tetragonal MgAl2S4 (magnesium thioaluminate) (P4/nbm, no. 125) / ML-hybrid DFT (HSE06) / electronic permittivity: 4.20
trigonal Ca3V2O8 (calcium orthovanadate) (P3m1, no. 156) / ML-DFT (r2SCAN) / electronic permittivity by r2SCAN: 3.57
CsAlO2 (R-3c) / ML-DFT (r2SCAN) / electronic permittivity: 2.87
triclinic In2GaAg3Se3S3 (P1, no. 1) / ML-DFT (r2SCAN) / electronic permittivity: 7.07
rhombohedral NaLi2YCl6 (R3, no. 146) / ML-DFT (r2SCAN) / electronic permittivity by r2SCAN: 2.78
Rb2UCl6 (I41/a) / ML-hybrid DFT (HSE06) / electronic permittivity: 2.72
H2SiCO (P-62m) / ML-hybrid DFT (HSE06) / electronic permittivity: 2.66
monoclinic ordered Hf0.5Zr0.5MgZnF8 (C2/m, no. 12) / ML-DFT (r2SCAN) / electronic permittivity: 2.14
monoclinic Y2GeSe4 (C2/m, no. 12) / ML-r2SCAN and r2SCAN+rVV10 / electronic permittivity: 9.0
monoclinic Fe3(AsO4)2(OH)2 (P2_1/c, no. 14) / ML-hybrid DFT (HSE06) / electronic permittivity: 3.86
triclinic TiV2O6 (P-1, no. 2) / ML-hybrid DFT (HSE06) / electronic permittivity: 5.75
Ag2GeO3 (P212121) / ML-hybrid DFT (HSE06) / electronic permittivity: 4.38
monoclinic GeC2O4·2H2O (C2/c, no. 15) / ML-r2SCAN+U+rVV10 and HSE06 / electronic permittivity: 2.53
Na6MgCu4SiTe4S4 (Ibam) / ML-hybrid DFT (HSE06) / electronic permittivity: 5.56
orthorhombic V3AgTeS8O3 (Ibam, no. 72) / ML-DFT (r2SCAN) / electronic permittivity by r2SCAN: 8.2
monoclinic K2HBO4·6H2O (Cc, no. 9) / ML-hybrid DFT (HSE06) / electronic permittivity: 2.14
monoclinic CuGaAl2O5 (P2_1/m, no. 11) / ML-DFT (r2SCAN) / electronic permittivity by r2SCAN: 3.99
SmGa8S2N15 (P3m1) / ML-DFT (r2SCAN) / electronic permittivity: 5.54
SrMnAg2SnS5 (I-4) / ML-hybrid DFT (HSE06) / electronic permittivity: 5.68
RaWO3I2 (Pmmn) / ML-hybrid DFT (HSE06) / electronic permittivity: 4.41
orthorhombic Zn3CoS4 (Pmn2_1, no. 31) / ML-HSE06, on the structure from r2SCAN / electronic permittivity in HSE06: 5.44
rhombohedral Ca5U2Pb6Br30 (R-3m, no. 166) / ML-DFT (r2SCAN) / electronic permittivity by r2SCAN: 3.68
C4Li6MgO6 (I222) / ML-hybrid DFT (HSE06) / electronic permittivity: 2.69
orthorhombic CdSO4 (cadmium sulfate) (Pmn2_1, no. 31) / ML-DFT (r2SCAN) / electronic permittivity: 2.89
Cs2AgNbSe4 (Fddd) / ML-hybrid DFT (HSE06) / electronic permittivity: 4.26
monoclinic Sr2Hf3O8 (C2/m, no. 12) / ML-hybrid DFT (HSE06) / electronic permittivity: 3.37
Cs6Rb2Mo4S17 (Pbcm) / ML-DFT (r2SCAN) / electronic permittivity by r2SCAN: 4.04
triclinic Ti3VCr3PO16 (P-1, no. 2) / ML-hybrid DFT (HSE06) / electronic permittivity: 5.20
tetragonal K2CdSiTe4 (I-42m, no. 121) / ML-DFT (r2SCAN) / electronic permittivity by r2SCAN: 6.22
monoclinic FrCd3InS3O14 (C2/c, no. 15) / ML-DFT (r2SCAN) / electronic permittivity by r2SCAN: 2.92
orthorhombic Mg14MnSO16 (Pmmm, no. 47) / ML-r2SCAN+U and HSE06 / electronic permittivity: 3.12